# Output of a DFT surrogate for real and hypothetical materials

crystal  symmetry  functional  lowest plasma frequency [eV]
SrZr$_5$Ga$_3$Ag$_6$  Pm  ML-r2SCAN meta-GGA  1.32